Y6MgSc3Al2Ru12 (Cmc2_1) by ML-r2SCAN meta-GGA → plasma frequency 3.31 eV
In9Ga2Bi (P4/mmm) by ML-r2SCAN meta-GGA → plasma frequency 7.81 eV
Mg4NiSi (P6222) by ML-r2SCAN meta-GGA → plasma frequency 3.60 eV
Lu2Sb3Pd11Pb (I-4m2) by ML-r2SCAN meta-GGA → plasma frequency 3.15 eV
Ir2HfIn (Fm-3m) by ML-r2SCAN meta-GGA → plasma frequency 5.00 eV
Sc7Fe5 (C2/m) by ML-r2SCAN meta-GGA → plasma frequency 1.79 eV
Y8RuIn2 (C2/m) by ML-r2SCAN meta-GGA → plasma frequency 1.75 eV
Sr6Zn15Cu8Au4 (C2/c) by ML-r2SCAN meta-GGA → plasma frequency 3.73 eV